Machine-learning estimates, not calculations

Compound  Symmetry  Case  Method  Remark  Result
4H-SiC  -  C-site P next to the Be interstitial  estimated DFT-HSE06  -  association energy for Fermi energy at the conduction band edge (energy released on pairing) 0.34 eV
Cu2O  Pn-3m  S_i diffusion, cuprite, -2 charge state  estimated DFT-r2SCAN  -  migration barrier 0.76 eV
InGaZnO4  P2/m  In-site Ti next to Zn on the Ga site, ordered alloy phase  estimated DFT-HSE06  shallow levels aren't counted  E_CBM - E(0/+1) 2.63 eV
diamond-cubic Ge  Fd-3m  Sn on Ge's site next to Zn on Ge's site  ML-DFT-HSE06  shallow levels aren't counted  E(−2/−1) - E_VBM 0.18 eV
BN  F-43m  P on B's site next to interstitial Co  estimated DFT-HSE06  shallow levels aren't counted  E_CBM - E(+1/+3) 3.14 eV
alpha-Al2O3  -  Al-site Fe next to a vacancy on the O sublattice  estimated DFT-HSE06  -  association energy for Fe_Al (q = 0) + V_O (q = +2) ⇌ (Fe_Al–V_O) (q = +2) (energy released on pairing) 0.42 eV
zinc-blende Si0.5Ge0.5  -  Si-site C next to Si-site O, ordered alloy phase  ML-DFT-HSE06  shallow levels aren't counted  E(+1/+2) - E_VBM 0.11 eV
2H-WSe2  P63/mmc  Fe on W's site next to Ti on W's site  ML-DFT-HSE06  -  association energy for Fe_W (q = 0) + Ti_W (q = -2) ⇌ (Fe_W–Ti_W) (q = -2) (energy released on pairing) -0.08 eV
molybdenite (MoS2)  P6_3/mmc  Mo-site Al next to the Ni interstitial  ML-DFT-HSE06  -  association energy for Al_Mo (q = -2) + Ni_i (q = 0) ⇌ (Al_Mo–Ni_i) (q = -2) (energy released on pairing) 1.23 eV
wurtzite ZnO  P6_3mc  O-site Cl next to Zn-site La  surrogate DFT-HSE06  -  association energy for Cl_O (q = +1) + La_Zn (q = +1) ⇌ (Cl_O–La_Zn) (q = +2) (energy released on pairing) -0.58 eV
wurtzite AlN  -  Al-site Ti next to Al-site W  ML-DFT-HSE06  -  association energy for Ti_Al (q = -1) + W_Al (q = -1) ⇌ (Ti_Al–W_Al) (q = -2) (energy released on pairing) 0.5 eV
GaP  F-43m  W_i diffusion, zinc-blende, neutral  estimated DFT-HSE06  -  migration barrier 1.21 eV
rutile SnO2  P42/mnm  Ca on Sn's site next to interstitial Na  estimated DFT-HSE06  -  association energy for Ca_Sn (q = -1) + Na_i (q = +1) ⇌ (Ca_Sn–Na_i) (q = 0) (energy released on pairing) 0.84 eV
CuAu-I ordered In0.5Ga0.5As  -  As-site O next to As-site S, ordered alloy phase  surrogate DFT-HSE06  -  association energy for O_As (q = +1) + S_As (q = +1) ⇌ (O_As–S_As) (q = +2) (energy released on pairing) -0.13 eV
β-Si3N4  P6_3/m  Si-site As next to Si-site Ti  ML-DFT-HSE06  -  association energy for As_Si (q = +1) + Ti_Si (q = 0) ⇌ (As_Si–Ti_Si) (q = +1) (energy released on pairing) 0.08 eV
Si  Fd-3m  Pt_i diffusion, diamond-cubic, +1 charge state  ML-predicted DFT-HSE06  -  migration barrier 0.38 eV